Surrogate-model predictions:

| Formula | Space group | System | Functional | Remark | Result |
|---|---|---|---|---|---|
| BeTe | P63mc, hexagonal | H(i) | ML-r2SCAN+rVV10, against HSE06's band edges | - | depth of the defect's deepest level from the nearer band edge 0.64 eV |
| MgCd2Te3 | Cc, monoclinic | H(i), at the defect's most favorable μ limit | ML-r2SCAN+rVV10 with HSE06 band edges | further charges may be stable | energy of formation for net charge -1 with the electron chemical potential at the VBM 3.18 eV |
| Sc3AsSe2 | C2/c, monoclinic | - | ML-DFT-r2SCAN | - | average sound velocity 3.63 km/s |
| SrNbCuBiBrO6 | P-1 | - | ML-r2SCAN shifted to the HSE06 gap | - | energy at which direct absorption first reaches 1 per micrometre 1.69 eV |
| Ta2NbSe4 | C2/m, monoclinic | - | ML-DFT-r2SCAN | - | B 93 GPa |
| Sc6VTe3As3O2 | C2/m, monoclinic | - | ML-DFT-r2SCAN | - | optical dielectric constant (imaginary part, 633 nm) 7.4 |
| CaIn2GeO6 | R3, rhombohedral | - | ML-DFT-r2SCAN | - | Debye temperature from the mean lattice vibrational frequency 673 K |
| Ca2ZnCu4Ir2 | I-42m, tetragonal | - | ML-DFT-r2SCAN | - | cohesive energy including spin-orbit coupling 3.94 eV per atom |
| Tl2CdGeS4 | I-42m, tetragonal | - | ML-r2SCAN+rVV10 shifted to the HSE06 gap | - | long-wavelength refractive index 2.68 |
| Sr6Hf13Sc19 | Pm, monoclinic | - | ML-DFT-r2SCAN | - | magnetic moment 0.002 μB per atom |
| MgSeO3 | Pnma, orthorhombic | F(O) | ML-DFT-HSE06 | further charges may be stable | Ec − ε(0/+) 3.22 eV |
| Si0.71875Ge0.28125/Si0.4375Ge0.5625 heterojunction on Si0.5Ge0.5(001) | - | - | ML-HSE06 with spin–orbit coupling | - | predicted bandgap of Si0.71875Ge0.28125 0.89 eV |
| ZnSe | F-43m, cubic | Cr(Zn) | ML-r2SCAN with HSE06 band edges | further charges may be stable | Ec − ε(0/+) 1.75 eV |
| Zr3GaB | Cmcm, orthorhombic | - | ML-DFT-r2SCAN | - | optical dielectric constant (imaginary part, 633 nm) 15.8 |
| Y12Pd4PtAu | Pmc21, orthorhombic | - | ML-DFT-r2SCAN | - | cohesive energy including spin-orbit coupling 4.83 eV per atom |
| TiNb5Ir2 | P-4m2, tetragonal | - | ML-DFT-r2SCAN | - | cohesive energy including spin-orbit coupling 6.69 eV per atom |
| CrRh2Au | P4/mmm | - | ML-DFT-r2SCAN | - | elastic constant C33 259 GPa |
| AgRhCu | Imma | - | ML-DFT-r2SCAN | - | Young modulus 158 GPa |
| La3Co4Zn2 | C2/m | - | ML-DFT-r2SCAN | - | elastic constant C33 98 GPa |
| ordered AlSb0.5P0.5 | I-42d, tetragonal | - | ML-DFT-r2SCAN | - | highest polar LO phonon frequency 436 cm^-1 |
| Fm-3m ScSe(100) on I4/mmm Ba2HfS4(001) | - | - | ML-r2SCAN+rVV10 with HSE06 band edges | this method failed a lab check | ΦBp 2.34 eV |
| Pt5SbAs | P4/mmm, tetragonal | - | ML-DFT-r2SCAN | - | Young modulus 53 GPa |
| Sr4Ta3Bi2O9 | C2/m, monoclinic | - | ML-r2SCAN+rVV10 | - | universal anisotropy index (5G_V/GR + KV/KR − 6) 2.36 |
| Sc6GeS4 | C2/m, monoclinic | - | ML-DFT-r2SCAN | - | average sound velocity 4.21 km/s |
| Hf4Mg3Mo | Pmmm, orthorhombic | - | ML-DFT-r2SCAN | - | largest principal plasma frequency 3.42 eV |
| TeN2 | C2, monoclinic | - | ML-r2SCAN+rVV10 and r2SCAN | - | highest thickness-shear piezoelectric coupling K² 20.3 % |
| Ag3Al5 | C2/m, monoclinic | - | ML-DFT-r2SCAN | - | Im ε_inter at ħω = 3 eV 11.1 |
| ordered Rb0.5Na0.5BBr4 | R-3, rhombohedral | - | ML-r2SCAN+rVV10 | - | hole eff. mass (ab plane) 6.2 mₑ |
| ordered ScMo0.875W0.125As2 | P-4, tetragonal | - | ML-DFT-r2SCAN | - | largest principal plasma frequency 2.18 eV |
| Y2Si2Ni3Ge3 | Cmc21, orthorhombic | - | ML-DFT-r2SCAN | - | largest principal plasma frequency 4.05 eV |
| Mg2HgTe3 | Cc | Li on Hg's site, in the growth that favours it most | ML-r2SCAN+rVV10 with HSE06 band edges | further charges may be stable | energy of formation for net charge 0 with the electron chemical potential at the VBM 1.13 eV |
| IrAuZn | P4/nmm, tetragonal | - | ML-DFT-r2SCAN | - | Im ε_inter at ħω = 2 eV 26.8 |